ML-DFT-HSE06 predicts that Mg3Cu2B3O9Br (space group C2221) has a refraction index of 1.73.
ML-DFT-r2SCAN predicts that PuCa2O6 (space group Immm) has an estimated smallest direct band-gap energy Eg,dir of 0.48 eV.